# Learned estimates of DFT results for real and hypothetical materials (not simulated directly)

Crystal  Symmetry  System  Theory  Remark  Result
solid solution of mercury in copper at a temperature of 850 K  -  -  ML-DFT (r2SCAN)  -  grain-boundary segregation free energy ΔG_seg -0.51 eV
YIn3 deposited on α-Ga2O3(0001)  -  -  ML-DFT (r2SCAN)  -  interface energy -2.46 J m⁻²
Ca4CdO5(100) surface  C2/c, #15  -  ML-r2SCAN+rVV10  -  VBM depth below vacuum 4.46 eV
Y2O2(SeO3)  P21/c  (010) surface, from the bulk band edges  ML-hybrid DFT (HSE06)  -  VBM depth below vacuum 7.44 eV
CaLa2Al9  P-3m1, #164  -  ML-DFT (r2SCAN)  -  plasma frequency 3.64 eV
TiC(100)–single-layer ZrS2 interface  -  -  ML-r2SCAN+rVV10 with HSE06 band edges  this method failed a lab check  Schottky barrier height for electrons 0.30 eV
Co2NiGeO6(112) surface  P21/c, #14  -  ML-r2SCAN+U  -  surface energy σ 1.63 J m⁻²
glassy NiHf (atomic ratio Ni:Hf = 87:13)  -  -  ML-DFT (r2SCAN)  a learned potential made the glass  density 10.48 g/cm3